Estimates from a network trained on simulations

Formula  Space group  Theory  Electron effective mass [m_e]
Hf3H10N10O  P-1  ML-r2SCAN+rVV10  3.1
PuCsO4  P2_1/c  ML-r²SCAN  4.0